Surrogate-model predictions

crystal; system; theory; remark; transition level ε(0/-1) measured from the VBM [eV]
4H-carborundum; Al on the C site neighboring vanadium on the C site; ML-HSE; shallow levels aren't counted; 2.41